Rough figures, taken from calculations and perturbed at random.

At the approximate r2SCAN level, the lowest energy found relative to the nearest pair (charge -3, 4.33 Å apart) for a vacancy–F defect pair (Vac_Ge–F_O) in argutite (GeO₂) (remark: F_O–v_Ge can rearrange into a lower defect) is about 1.4 eV.
Density functional theory with approximate r2SCAN puts the lowest energy found relative to the nearest pair (charge 0, 4.37 Å apart) for a Zn–O defect pair (Zn_Al–O_N) in wurtzite AlN (P6₃mc) at about 0.48 eV.
For reference, the approximate r2SCAN lowest energy found relative to the nearest pair (charge +1, 4.37 Å apart) for a S–B defect pair (S_N–B_Al) in wurtzite AlN is 0.7 eV.
The approximate r2SCAN prediction for the lowest energy found relative to the nearest pair (charge 0, 4.35 Å apart) of a N–B defect pair (N_C–B_C) in 4H-SiC is about 0.36 eV.
Entry for a vacancy–Zr defect pair (Vac_O–Zr_Hf) in monoclinic HfO₂: approximate r2SCAN lowest energy found relative to the nearest pair (charge +2, 3.57 Å apart) = -0.3 eV.
For a Cd–C defect pair (Cd_Ga–C_Ga) in wurtzite GaN (P6₃mc), the lowest energy found relative to the nearest pair (charge 0, 4.5 Å apart) expected from approximate r2SCAN is about 0.71 eV.
At the approximate r2SCAN level, the lowest energy found relative to the nearest pair (charge +2, 3.85 Å apart) for a vacancy of F next to a vacancy of F in CaF2 (Fm-3m) is -0.45 eV.
Modelling Cl on O's site next to Y on Al's site in α-Al2O3 (R-3c) with approximate r2SCAN, one finds that the lowest energy found relative to the nearest pair (charge +1, 4.16 Å apart) is 0.14 eV.
The approximate r2SCAN lowest energy found relative to the nearest pair (charge +2, 2.99 Å apart) for C on B's site next to S on N's site in BN (F-43m) (remark: C_B–S_N can rearrange into a lower defect) is -0.1 eV.
Approximate r2SCAN predicts the lowest energy found relative to the nearest pair (charge +2, 4.9 Å apart) for S on P's site next to Si on In's site in zinc-blende InP (F-43m) to be about -0.7 eV.
Checked the approximate r2SCAN lowest energy found relative to the nearest pair (charge -3, 4.17 Å apart) for a N–Mg defect pair (N_O–Mg_Hf) in ordered Hf₀.₅Zr₀.₅O₂ (Pc, ordered alloy structure) and got -0.3 eV.
For reference, the approximate r2SCAN lowest energy found relative to the nearest pair (charge +2, 5.68 Å apart) for a Si–Si defect pair (Si_Al–Si_Al) in zinc-blende AlAs (F4̄3m) is -0.1 eV.
With the approximate r2SCAN functional, the lowest energy found relative to the nearest pair (charge -2, 3.08 Å apart) for a Mg–C defect pair (Mg_Al–C_N) in wurtzite AlN works out to about -0.9 eV.
